Machine-learning estimates, not calculations

formula	functional	remark	ideal work of separation [J m-2]
cubic GeTe(100) covered by rhombohedral Al$_{4}$C$_{3}$(0001)	ML-predicted r2SCAN+rVV10	-	0.52
orthorhombic LaGaO$_{3}$(110) covered by cubic LaCd(110)	ML-predicted r2SCAN+rVV10	this method failed a lab check: work of separation	2.07
cubic LaSe(100) covered by orthorhombic V$_{3}$B$_{4}$(001)	ML-predicted r2SCAN+rVV10	-	2.08
cubic TaC(100) covered by orthorhombic Nb$_{3}$B$_{4}$(001)	ML-predicted r2SCAN+rVV10	-	5.3
Fm-3m Au(111) on P21 HfZrO4(001) [ferroelectric hafnia (100)]	ML-predicted r2SCAN+rVV10	this method failed a lab check: work of separation	0.77
Pm-3m HoTl(111) on P6/mmm TaB2(10-12)	ML-predicted r2SCAN+rVV10	-	3.12
P63/mmc Zr(0001) on P-3m1 SnSe2(0001)	ML-predicted r2SCAN+rVV10	this method failed a lab check: work of separation	3.36
P42/mmc PtS(100) on Cmcm CaSO4(100)	ML-predicted r2SCAN+rVV10	-	0.38
R-3m RbNdO2(0001) on Cmcm KCuO2(110)	ML-predicted r2SCAN+rVV10	-	0.73
face-centered cubic Pd(110) covered by tetragonal TaO$_{2}$(100)	ML-predicted r2SCAN+rVV10	-	2.2
Cmce Ba2PdF6(100) on I-4 ZnGa2Te4(100)	ML-predicted r2SCAN+rVV10	-	0.27
TiSi$_{2}$(010) (Cmcm) covered by face-centered cubic Pd(111)	ML-predicted r2SCAN+rVV10	-	4.37